Rough figures, taken from calculations and perturbed at random.

We report the approximate HSE binding energy (positive if they attract) (between neutral defects) for the carbon–silicon complex (C_O–Si_In) in bixbyite diindium trioxide (Ia-3, No. 206) (remark: C_O–Si_In(+3) has rearranged away from the named sites) as about 1.3 eV.
Going by approximate HSE, the binding energy (positive if they attract) (between neutral defects) for the copper–vacancy complex (Cu_Zn–V_O) in B4 zinc monoxide should be about -0.1 eV.
In the case of Ga on Zn's site next to a vacancy of Zn in InGaZnO4 (P2/m, an ordered alloy) (remark: the host may rearrange around v_Zn(0)), the binding energy (positive if they attract) (between neutral defects) from approximate HSE is about 2.28 eV.
With approximate HSE, the binding energy (positive if they attract) (between neutral defects) for the sulfur–hydrogen complex (S_O–H_i) in monoclinic hafnium(IV) oxide (P21/c, No. 14) (remark: a level of S_O–H_i may be missing) is 0.2 eV.
The predicted binding energy (positive if they attract) (between neutral defects) for the phosphorus–hydrogen complex (P_Si–H_i) in quartz (silicon(IV) oxide) (P3221, No. 154), using approximate HSE, is about 4.2 eV.
For B on C's site next to Sc on Si's site in 4H-SiC (P63mc) (remark: B_C–Sc_Si can rearrange into a lower defect), the approximate HSE binding energy (positive if they attract) (between neutral defects) is 1.6 eV.
Modelling Ga on Cd's site next to In on Cd's site in zinc-blende CdTe (F-43m) with approximate HSE, one finds that the binding energy (positive if they attract) (between neutral defects) is 0.2 eV.
With the approximate HSE functional, the binding energy (positive if they attract) (between neutral defects) for the platinum–tellurium complex (Pt_Si–Te_Si) in diamond cubic elemental silicon (Fd-3m, No. 227) works out to 1.64 eV.
